compound, symmetry, method, result
orthorhombic KGe3P3, Pmc2_1, ML-HSEsol, electronic permittivity 7.70
cubic CuAlIn4S8, F-43m, ML-r2SCAN and HSE06, electronic permittivity 6.48
LiLuF4, Fmm2, ML-r2SCAN meta-GGA, electronic permittivity 2.22
orthorhombic ZnAlSbTe, Pmm2, ML-r2SCAN meta-GGA, electronic permittivity by r2SCAN 9.2